Ba₁₄H₅C₃O₅F₂₁ [P1, No. 1]
functional: ML-r2SCAN+rVV10 shifted to the HSE06 gap
RI (long-wavelength limit): 1.6

Ca4Mn3Bi3Mo2Au3Se15 [P-1]
functional: ML-r2SCAN+rVV10 shifted to the HSE06 gap
RI (long-wavelength limit): 3.2

SnP₂Se₆ [C2, No. 5]
functional: ML-r2SCAN+rVV10 shifted to the HSE06 gap
RI (long-wavelength limit): 2.9

Ge₂EuI₆ [P4₂/m, No. 84]
functional: ML-r2SCAN+rVV10 shifted to the HSE06 gap
RI (long-wavelength limit): 2.2

Rb2AgSb [Cmcm]
functional: ML-r2SCAN+rVV10 shifted to the HSE06 gap
RI (long-wavelength limit): 2.6

Cs₂SrNiF₆ [Fm3̄m, No. 225]
functional: ML-r2SCAN+U shifted to the HSE06 gap
RI (long-wavelength limit): 1.52

La₃Sb₅O₁₂ [I4̄3m, No. 217]
functional: ML-r2SCAN shifted to the HSE06 gap
RI (long-wavelength limit): 2.1

Ge₁₆H₁₉NO₃ [Pc, No. 7]
functional: ML-r2SCAN+rVV10 shifted to the HSE06 gap
RI (long-wavelength limit): 2.4

Fr2IF [P4/nmm]
functional: ML-r2SCAN shifted to the HSE06 gap + SOC
RI (long-wavelength limit): 1.7

LiCuThTe3 [Cmcm]
functional: ML-r2SCAN+rVV10 shifted to the HSE06 gap
RI (long-wavelength limit): 3.0

Cr₂HgB₂Se₄S₂ [I4̄m2, No. 119]
functional: ML-r2SCAN shifted to the HSE06 gap
RI (long-wavelength limit): 3.1

Ba₄Mn₂PtO₁₀ [Cmce, No. 64]
functional: ML-r2SCAN+U shifted to the HSE06 gap
RI (long-wavelength limit): 2.2

FrCd₂InPbI₄Cl₆ [P2₁/c, No. 14]
functional: ML-r2SCAN+rVV10 shifted to the HSE06 gap
RI (long-wavelength limit): 2.0

SbH4AsO4F6 [C2/c]
functional: ML-r2SCAN+rVV10 shifted to the HSE06 gap
RI (long-wavelength limit): 1.50

C₆H₈N₄O₆Ta₂ [C2/c, No. 15]
functional: ML-r2SCAN+rVV10 shifted to the HSE06 gap
RI (long-wavelength limit): 1.9

Cd4Te3Se [P63/m]
functional: ML-r2SCAN+rVV10 shifted to the HSE06 gap
RI (long-wavelength limit): 2.6

nickel orthotellurate [P2₁/c, No. 14]
functional: ML-r2SCAN shifted to the HSE06 gap
RI (long-wavelength limit): 2.1

TlAgSO4 [P31c]
functional: ML-r2SCAN shifted to the HSE06 gap
RI (long-wavelength limit): 1.8

Y₂W₂O₇(IrO₃)₂ [P1̄, No. 2]
functional: ML-r2SCAN shifted to the HSE06 gap
RI (long-wavelength limit): 2.4

ScNb(PO₄)₂(SO₄) [Cc, No. 9]
functional: ML-r2SCAN shifted to the HSE06 gap
RI (long-wavelength limit): 1.7

Sr₂LaNbN₄ [Pmn2₁, No. 31]
functional: ML-r2SCAN shifted to the HSE06 gap
RI (long-wavelength limit): 2.3

Si₁₄H₁₀F₂As₂O₂ [P6₃mc, No. 186]
functional: ML-r2SCAN+rVV10 shifted to the HSE06 gap
RI (long-wavelength limit): 2.3

LiSnO₄ [P2₁/c, No. 14]
functional: ML-r2SCAN shifted to the HSE06 gap
RI (long-wavelength limit): 1.8

Ba₂ZnAs₂ [I4/mmm, No. 139]
functional: ML-r2SCAN shifted to the HSE06 gap
RI (long-wavelength limit): 2.9